Learned estimates of DFT results for known or invented materials

a PtSn₂(110) (Fm3̄m)/Sb₂Te₂Se(0001) (R3̄m) Schottky contact was studied in ML-r2SCAN+rVV10 with HSE06 band edges (remark: this method failed a lab check), where its electron barrier equals -0.2 eV.
the Er/InGaAs₂(110) contact was studied in ML-r2SCAN with HSE06 band edges (remark: this method failed a lab check; 4f levels left out), where its electron barrier equals -0.2 eV.
A (111̄)-oriented surface of Y₂SiS₅ (No. 14) was studied in ML-DFT (r2SCAN), where its ionization energy equals 6.3 eV.
Within ML-DFT (r2SCAN), a-HfSiO₄ with a crystalline TiZrN₂ overlayer, interfacial oxygen 7 nm⁻² (remark: a learned potential made the glass) is found to have a unrelaxed work of separation of 3.1 J/m².
the AgBr(100) (Fm3̄m)/RbHoSe₂(112̄0) (R3̄m) heterointerface, coincidence cell 2 was studied in ML-r2SCAN+rVV10 with HSE06 band edges (remark: 4f levels left out), where its valence offset (film less substrate) equals -0.3 eV.
Within ML-DFT (r2SCAN), a neutral vacant Ca site in CaGeSi₄ (No. 164) (at the Ca-rich extreme) is found to have a formation energy of 3.4 eV.
monolayer PdSe2 on Al(111) was studied in ML-r2SCAN+rVV10 with HSE06 band edges (remark: this method failed a lab check), where its electron barrier equals 0.9 eV.
Cs₂RbGaSb₂ (No. 150) (calculated at 300 K) was studied in ML-r2SCAN+rVV10, where its isotopically pure lattice thermal conductivity equals 0.4 W/(m K).
single-layer GeS/Ru(112̄0) was studied in ML-r2SCAN+rVV10, where its unrelaxed work of separation equals 4.9 J/m².
Within ML-DFT (r2SCAN), amorphous Al46Zr37Si17 oxide (remark: a learned potential made the glass) is found to have a static dielectric constant of 12.
A neutral vacant C site in Ti₆C₅ (No. 12) (at the C-rich extreme) was studied in ML-DFT (r2SCAN), where its formation energy equals 1.9 eV.
Within ML-r2SCAN+D3, a-Si₁₄As₇Se₇₉ (at.%) (remark: a learned potential made the glass) is found to have a formation energy of -0.1 eV/atom.
Within ML-r2SCAN+rVV10, CdGaBS₄ (No. 82) is found to have a shear modulus of 29 GPa.
Yb₂ZnCu₂GeC₃ (No. 25) was studied in ML-DFT (r2SCAN), where its phonon-limited resistivity at 300 K equals 22 μΩ cm.
Within ML-r2SCAN+rVV10, Au(110) (Fm3̄m) deposited on YSi(111) (Cmcm) (remark: this method failed a lab check) is found to have a work of separation of 2.7 J/m².
Within ML-r2SCAN+D3, a-Si₅As₃₇Te₃₈S₂₀ (at.%) (remark: a learned potential made the glass) is found to have a formation energy of 0.0 eV/atom.
Within ML-DFT (r2SCAN), amorphous Hf50La21Y16Si13 oxide (remark: a learned potential made the glass) is found to have a static dielectric constant of 18.
Ni₃Sn₂O₂ (No. 166) was studied in ML-DFT (r2SCAN) (remark: without LO-TO splitting), where its highest zone-center phonon equals 543 cm⁻¹.
Within ML-r2SCAN+rVV10, PdVSbS6 (P312) is found to have a predicted band gap of 0.0 eV.
Fe₄B₆O₁₂Te (No. 8) was studied in ML-r2SCAN+U, where its formation energy equals -2.1 eV per atom.
Sn(101) (I4₁/amd) deposited on Ag₂SO₄(001) (Fddd) was studied in ML-r2SCAN+rVV10 (remark: this method failed a lab check), where its work of separation equals 0.8 J/m².
Br on S's site in In2GeS4 (Pnma) (in the growth that favours it most) was studied in ML-r2SCAN with HSE06 band edges (remark: further charges may be stable), where its formation energy with Fermi level in mid gap equals 0.3 eV.
Within ML-DFT (r2SCAN), PbMg₃Ti₄O₁₂ (No. 130) is found to have a predicted band gap of 2.4 eV.
Within ML-r2SCAN+rVV10, a-Ge₂₈As₄₃Te₂₉ (at.%) (remark: a learned potential made the glass) is found to have a Young's modulus of 30 GPa.